These calculated values have been blurred a little, so none is exact.

The approximate HSE06 value of the binding energy of the complex (isolated defects minus complex) for neutral defects for Zn on Si's site next to Zn on Si's site in diamond cubic Si (Fd-3m) is about 1.62 eV.
Using approximate HSE06, we find that the dopant energy difference (GaAs interior minus Ge interior) for interfacial Cu_i in GaAs/Ge(001) (1.55×10¹⁴ cm⁻²) (remark: another sort of site lies lower) is 0.2 eV.
The migration barrier within the (1 0 0) plane for migration of the germanium interstitial in monoclinic ZrO2 (P21/c, q=0), according to approximate r2SCAN, is 2.55 eV.
Within approximate r2SCAN, the Em (3D) for migration of the ruthenium interstitial in tetragonal SrTiO3 (I4/mcm, q=+1, unpaired electrons: 1) (remark: The search reached its limit of time before it had tried every likely hop, so a lower path is likelier than usual; The lowest form's or the saddle's largest moves, in the smaller cell and then in HSE06, add up to over 0.8 Å, so HSE06's value is less sure) comes to 1.29 eV.
We consider the InAs1−xPx (x = 0.375)/InP heterojunction, coherently strained to (110)-oriented InP, for which the approximate HSE06+SOC conduction-band offset (InP minus InAs0.625P0.375) is about 0.12 eV.
If you need the upper-bound migration barrier for 3D percolation for Te migration by the vacancy mechanism in InGaAs2 (P-4m2, ordered zinc-blende, on As's site, paired with a vacancy of As, charge +2) (remark: The guest and the vacancy have formal charges of one sign, so they may repel, and be kept together only by the definition; In r2SCAN, at the highest saddle, a mostly filled level lies 0.22 eV above the host's conduction edge, so with that method's gap the defect may not hold this charge there), approximate r2SCAN gives about 2.46 eV.
Result for the Si_Ge-C_Ge associate in Ge, approximate r2SCAN level, lowest energy found at a separation of 4.71 Å relative to the nearest-neighbor pair (charge state 0): about 0.14 eV.
Using approximate dielectric-dependent hybrid+SOC, we find that the conduction-band offset (AgTaO3 minus SrHf0.75Ge0.25O3) for the SrHfxGe1−xO3 (x = 0.75)/AgTaO3 heterojunction, coherently strained to (001)-oriented PrScO3 (remark: this method failed a lab check: barrier for electrons) is about -2.6 eV.
If approximate r2SCAN+rVV10 with HSE06 band edges is used for the phosphorene/GeI2 vdW heterojunction, the resulting conduction-band offset (phosphorene minus GeI2) is -0.38 eV.
The table lists the approximate HSE06 relative energy (substituting for As in atomic layer 3 of GaAs, vs. main interface site) for C_As or C_P at the In0.5Ga0.5P/GaAs(001) interface (1.56×10¹⁴ cm⁻²) as about -0.02 eV.
Checked the approximate r2SCAN impurity segregation energy (interface minus bulk Al0.25Ga0.75As) for sulfur substituted for arsenic at the interface of Al0.25Ga0.75As grown on GaAs(001) (1.56×10¹⁴ cm⁻²) and got 0.0 eV.
Using approximate r2SCAN (Ansatz, on VASP's structure, k points: 4), we find that the segregation energy E_seg from the bulk for a substitutional aluminum impurity at the a-Ti0.50(Si,Ge)0.50-on-Si0.5Ge0.5 contact (sample 3, atomic plane 3, Si site 1, first shell of 2 Ge and 2 Si) is about -0.61 eV.
Here the change in electron barrier height (ΔΦB,n) for a substitutional tin impurity at the a-Ti0.50(Si,Ge)0.50-on-Si0.5Ge0.5 contact (sample 13, atomic plane 1, Si site 1, first shell of 2 Ge and 2 Si) is given by approximate HSE06+SOC as about -0.1 eV.
In this work, the conduction-band offset (phosphorene minus HfS2) for the phosphorene/HfS2 vdW heterojunction at the approximate r2SCAN+rVV10 with HSE06 band edges level is 1.11 eV.
In this work, the conduction-band offset (BaS minus Zr3GeO8) for Fm-3m BaS(100) on I-42m Zr3GeO8(001) at the approximate r2SCAN+rVV10 with HSE06 band edges level is about -0.4 eV.
